compound & symmetry & system & functional & remark & result \\
\hline
KNaHfF$_6$ & No. 163 & - & ML-r2SCAN & - & m$_h$ 34 m_e \\
HfZr4C5 & I4/mmm & neutral C vacancy, C-rich & ML-r2SCAN & - & formation energy 0.83 eV \\
amorphous Ta61Cu24Mo15 oxide & - & - & ML-r2SCAN+rVV10 & a learned potential made the glass & Young's modulus 80 GPa \\
HfAuGa & F-43m & - & ML-r2SCAN & - & average lattice thermal conductivity κ$_L$ at room temperature without isotope scattering (Boltzmann transport equation, r2SCAN) 17.6 W/(m·K) \\
Rb$_2$TlAlO$_4$ & No. 82 & - & ML-r2SCAN & - & electron band mass 0.50 m_e \\
Zr$_2$HfRu$_2$ & No. 65 & - & ML-r2SCAN & - & predicted bandgap energy 0.00 eV \\
zirconium silicate (ZrSiO$_4$) & No. 88 & silicon monovacancy ($\mathrm{V_{Si}}$), at the chemical potential limit most favorable to the defect & ML-r2SCAN with HSE06 band edges & further charges may be stable & defect formation energy at mid-gap 3.62 eV \\
Ti$_3$GaCo$_5$ & No. 25 & - & ML-r2SCAN & - & electrical resistivity at 300 K 43.0 μΩ-cm \\
Sr(111) on Y2O3(110) (bixbyite structure) & - & - & ML-r2SCAN+rVV10 & this method failed a lab check & ideal work of separation 0.91 J/m^2 \\
Ta$_7$Ge(111) surface & No. 200 & - & ML-BEEF-vdW, on RPBE's structures & - & BEEF-vdW-computed energy of adsorption for OH -2.05 eV \\
Sr$_4$Cr$_3$I$_3$O$_{19}$ & No. 47 & - & ML-r2SCAN & - & electron band mass 3.5 m_e \\
FeHfB metallic glass (atomic ratio Fe:Hf:B = 67:14:19) & - & - & ML-r2SCAN & a learned potential made the glass & mass per unit volume 9.04 g/cm3 \\
Nb$_6$As$_7$ & No. 187 & - & ML-r2SCAN & - & predicted bandgap energy 0.00 eV \\
PtGe2 & Pbca & - & ML-r2SCAN, quasi-harmonic to first order & - & mean linear thermal expansion coefficient at room temperature from r2SCAN 10.4 ppm/K \\
Cu$_3$BeSe$_4$ & No. 121 & diffusion of interstitial selenium, path: the easiest & ML-r2SCAN on a learned potential's paths & - & migration energy ΔE$_m$ 0.36 eV \\
ErBi2O4Cl & P4/mmm & Sr on Er's site, in the growth that favours it most & ML-r2SCAN with HSE06 band edges & further charges may be stable & defect formation energy at mid-gap 0.93 eV \\
RhHf$_{11}$Au$_{24}$ & No. 10 & - & ML-r2SCAN & - & bulk modulus 164 GPa \\
Pb(001) on LiCl(001) (rock salt structure) & - & - & ML-r2SCAN+rVV10 with HSE06 band edges & - & E$_c$ − E$_F$ at the interface 3.71 eV \\
BaAtF & No. 129 & - & ML-r2SCAN & - & static dielectric constant 9.1 \\
TaTeS & No. 164 & - & ML-PBEsol & - & predicted bandgap energy 0.00 eV \\
sodium tetrachlorocobaltate (Na$_2$CoCl$_4$) & No. 62 & - & ML-r2SCAN+U+rVV10 & - & ΔH$_f$ -1.60 eV/atom \\
a-Te$_{18.3}$Si$_{15}$O$_{66.7}$ & - & - & ML-r2SCAN & a learned potential made the glass & total dielectric constant (electronic + ionic) 11.3 \\
BaNiGa$_6$(112) surface & No. 123 & - & ML-PBEsol & - & γ$_{surf}$ 0.92 J/m^2 \\
TiCo$_2$Ga/InAlP$_2$ (001) contact & - & - & ML-r2SCAN with HSE06 band edges & this method failed a lab check & E$_c$ − E$_F$ at the interface 0.96 eV \\